Estimates from a network trained on simulations for real and hypothetical materials:

At the ML-DFT (r2SCAN) level, YRu12B6 (space group #166) shows a resistivity times mean free path along worst axis of 16 ×10⁻¹⁶ Ω m². According to ML-r2SCAN+rVV10, La3Al7Cu4Pt5Au (space group #35) has a resistivity times mean free path along worst axis of 34 ×10⁻¹⁶ Ω m². According to ML-DFT (r2SCAN), Ru3Si (space group C2221) has a resistivity times mean free path along worst axis of 20 ×10⁻¹⁶ Ω m². At the ML-DFT (r2SCAN) level, SmMnFe3Sn8 (space group #59) shows a resistivity times mean free path along worst axis of 48 ×10⁻¹⁶ Ω m². According to ML-DFT (r2SCAN), Sr4Cu2O (space group #11) has a resistivity times mean free path along worst axis of 63 ×10⁻¹⁶ Ω m². According to ML-DFT (r2SCAN), Sr2Zn2As3 (space group #88) has a resistivity times mean free path along worst axis of 524 ×10⁻¹⁶ Ω m². According to ML-DFT (r2SCAN), GaRe2Si3Tc4Mo6 (space group #1) has a resistivity times mean free path along worst axis of 23 ×10⁻¹⁶ Ω m². At the ML-r2SCAN+rVV10 level, Ta9Zn3N8 (space group #12) shows a resistivity times mean free path along worst axis of 61 ×10⁻¹⁶ Ω m². According to ML-DFT (r2SCAN), Ca3Au4Ru4 (space group #71) has a resistivity times mean free path along worst axis of 54 ×10⁻¹⁶ Ω m². At the ML-DFT (r2SCAN) level, ThZnAsO (space group P4/nmm) shows a resistivity times mean free path along worst axis of 411 ×10⁻¹⁶ Ω m². According to ML-DFT (r2SCAN), Lu2Al7 (space group #166) has a resistivity times mean free path along worst axis of 24 ×10⁻¹⁶ Ω m². According to ML-DFT (r2SCAN), La2Ag4SnMg3 (space group #115) has a resistivity times mean free path along worst axis of 31 ×10⁻¹⁶ Ω m².